Surrogate-model predictions for real and hypothetical materials (not simulated directly)

| formula | space group | system | functional | remark | result |
|---|---|---|---|---|---|
| amorphous tin indium tungsten zirconium oxide (Sn0.5In0.24W0.16Zr0.1O2.04) | - | - | ML-r2SCAN+rVV10 | a learned potential made the glass | Young's modulus 108 GPa |
| Ti6ReSi4Os2 | P-3m1 | - | ML-r2SCAN | - | energy of formation -0.73 eV/atom |
| cobalt containing dissolved magnesium at 900 kelvin | - | - | ML-r2SCAN | - | free energy of segregation to grain boundaries -0.50 eV |
| triclinic LaO(SO4) | P-1 | - | ML-r2SCAN | - | static permittivity 9.7 |
| W3Ir gate electrode on ZrO2, interfacial oxygen 7 nm⁻² | - | - | ML-r2SCAN | a learned potential made the glass | unrelaxed work of separation 2.68 J/m² |
| tetragonal ZnMnGa4S8 | P-4 | (110) face, from the bulk band edges | ML-HSE06 | - | ionization energy 7.32 eV |
| CuV2O6 | C2/m | (201) surface | ML-r2SCAN+U+rVV10 | - | ionization energy 8.27 eV |
| C4H4IN3 | Cmce | - | ML-r2SCAN | - | electronic permittivity 3.18 |
| tetragonal Na2B4O7 | I41cd | - | ML-r2SCANh | - | static permittivity 5.36 |
| tetragonal YZr4Pt2 | P42/mnm | (100) face | ML-r2SCAN | - | work function 3.23 eV |
| amorphous Si20.5Y13.9Sc4.3O47.2N14.1 | - | - | an ML model of a learned potential | - | density 3.77 g/cm³ |
| ML PtTe2/Sn(100) interface | - | - | ML-r2SCAN+rVV10 with HSE06 band edges | this method failed a lab check | electron barrier 0.68 eV |